ML-DFT-r2SCAN gives Tm4SiO8 in Pnma a mean phonon frequency of 374 cm-1.
ML-r²SCAN+rVV10 gives TlZn<sub>2</sub>HgS<sub>3</sub>O in P1 a mean phonon frequency of 194 cm-1.
ML-r²SCAN+rVV10 gives AsInP2Se6 in P-31c a mean phonon frequency of 170 cm-1.
ML-DFT-r2SCAN predicts that C<sub>3</sub>H<sub>8</sub>NaO<sub>6</sub>P in P2<sub>1</sub>/c has a mean phonon frequency of 1045 cm-1.
ML-r²SCAN+rVV10 predicts that NaSb in P2<sub>1</sub>/c has a mean phonon frequency of 113 cm-1.
ML-DFT-r2SCAN gives KBaCuC<sub>4</sub> in P4<sub>2</sub>/mmc a mean phonon frequency of 380 cm-1.
ML-DFT-r2SCAN gives Fr<sub>4</sub>Rb<sub>2</sub>Zr<sub>6</sub>O<sub>15</sub> in P1 a mean phonon frequency of 283 cm-1.
ML-DFT-r2SCAN gives Ni<sub>3</sub>Co in Fm-3m a mean phonon frequency of 212 cm-1.